Machine-learning estimates for possibly hypothetical materials (not simulated directly):

When a crystalline Zr<sub>3</sub>SnC<sub>4</sub>/amorphous HfSiO<sub>4</sub> stack, with 4.5 O/nm² at the interface is calculated with ML-r²SCAN (remark: a learned potential made the glass), the work of separation W<sub>sep</sub> without relaxation is 1.92 J/m².
When Pd<sub>12</sub>Si<sub>5</sub> in P4/n is calculated with ML-r²SCAN, the bulk modulus B is 178 GPa.
We ran ML-r²SCAN+rVV10 on HNaPSe<sub>3</sub> in C2/m and found that its electron effective mass m* is 0.38 m_0.
When F<sub>6</sub>MoNa<sub>3</sub> in Fm-3m is calculated with ML-HSE, the predicted E<sub>gap</sub> is 3.90 eV.
When W(110) on Ca-ended CaSnO3(010) (orthorhombic perovskite structure) is calculated with ML-r²SCAN+rVV10 (remark: this method failed a lab check), the work of separation W<sub>sep</sub> is 1.44 J/m².
When Mg4Zr12In16CoRu6 in P1 is calculated with ML-r²SCAN+rVV10, the shear elastic modulus is 50 GPa.
When amorphous Ga<sub>0.74</sub>Mg<sub>0.26</sub>O<sub>x</sub> is calculated with ML-r²SCAN (remark: a learned potential made the glass), the static dielectric constant ε<sub>0</sub> is 10.9.
We ran ML-r²SCAN on the (10-10) surface of BeMo2As4 in P63/mmc and found that its E<sub>surf</sub> is 0.94 J/m².
We ran ML-r²SCAN on the CInZr<sub>6</sub>(2-1-13) surface in R-3 and found that its E<sub>surf</sub> is 1.73 J/m².
We ran ML-r²SCAN+rVV10 on neutral V<sub>Rb</sub> in Cs<sub>2</sub>Ga<sub>9</sub>Rb in I-4m2 (Rb-rich) and found that its formation enthalpy is 1.50 eV.
We ran ML-HSE on Rb2Te2O3 in R-3m and found that its ion-clamped dielectric constant is 3.45.
When GaGeMg<sub>2</sub>N in P2<sub>1</sub>/m is calculated with ML-r²SCAN+rVV10, the average lattice thermal conductivity κ<sub>L</sub> at room temperature without isotope scattering (Boltzmann transport equation, r2SCAN) is 3.7 W m-1 K-1.